- (131)-oriented FeGe2HfZr surface (space group C2/m): ML-RPBE oxygen adsorption energy calculated with the RPBE functional -1.9 eV
- CaMgN2Sr (space group C2/m), at 300 K: ML-r2SCAN meta-GGA isotopically pure κ_ph 5 W/(m·K)
- rhenium diboride-structured ReB2(11−20)–W(110) interface: ML-r2SCAN+rVV10 (remark: this method failed a lab check) interface separation energy 5.9 J/m²
- Pt3Si on BeTe(110): ML-r2SCAN with HSE06 band edges (remark: this method failed a lab check) Schottky barrier to the conduction band 1.8 eV
- 1L-ZrSe2 on an As(0001) electrode: ML-r2SCAN+rVV10 unrelaxed interfacial cleavage energy 0.3 J/m²
- junction between AgTaO3 and BiAlO3 (substrate: Sr0.5Ca0.5SnO3(001)): an ML model of a dielectric-dependent hybrid + SOC (remark: this method failed a lab check) E_v(AgTaO3) - E_v(BiAlO3) 0.0 eV
- junction between Al0.75Ga0.25As0.25Sb0.75 and InAs1−xPx (x = 0.3125) (substrate: GaSb(001)): ML-HSE06 + SOC (remark: this method failed a lab check) E_v(Al0.75Ga0.25As0.25Sb0.75) - E_v(InAs0.6875P0.3125) 0.3 eV
- Cs2H2O4Si (space group C2/c), O_i, in the growth that favours it most: ML-r2SCAN with HSE06 band edges (remark: further charges may be stable) midgap formation energy 1.9 eV
- (111)-oriented Fe2MgSb surface (space group Fm-3m): ML-r2SCAN+rVV10 surface energy γ 1.0 J/m²
- Ge9S2Se6Te (space group P3m1), V_Se, in the growth that favours it most: ML-r2SCAN with HSE06 band edges (remark: further charges may be stable) midgap formation energy 1.7 eV
- wolfram, dilute Sn solute: ML-r2SCAN meta-GGA solution enthalpy referenced to the pure solute element 1.8 eV
- VCoSi/SiGe(001) stack: ML-r2SCAN with HSE06 band edges (remark: this method failed a lab check) Schottky barrier to the conduction band 0.7 eV